crystal; space group; case; theory; VBM depth below vacuum [eV]
Cs₄VBi₂; P2₁/c; (011) face; ML-r²SCAN; 1.8
CaBeBr₄; C2/c; (100) face; ML-r²SCAN; 7.6
RbPSe3; P3121; (10-12) surface; ML-r²SCAN+rVV10; 5.1
Ag₂CdSiS₄; Pna2₁; (100) face; ML-r²SCAN; 6.0
Mg₂Ge₃O₈; P4₃32; (100) face; ML-r²SCAN; 6.7
SbAs; P2₁3; (302) face; ML-r²SCAN; 4.7
ZrMoO4; C2/m; (20-1) surface; ML-r²SCAN; 5.3
Mg₄Zn₃O₇; C2/m; (110) face; ML-r²SCAN; 5.2
Mg₆V₂O₉; P1̄; (113) face; ML-r²SCAN; 2.8
BaMnV₄NiO₁₄; P3m1; (101̄0) face; ML-r²SCAN; 7.6
Cs₄Cu₂Cd₅S₈; C2; (001) face; ML-r²SCAN+rVV10; 2.5
Cd₂Si₅N₈; P4̄2m; (103) face; ML-r²SCAN; 5.4
Ba3In4O9; R-3m; (01-12) surface; ML-r²SCAN; 4.4
ordered Zr₀.₅Hf₀.₅O₂; P2/c; (010) face; ML-r²SCAN; 7.9
Rb₂CaS₂; P3̄m1; (0001) face; ML-r²SCAN; 1.9
Sr₃HgGe₂Sb₄P₂; Cc; (111) face; ML-r²SCAN; 4.1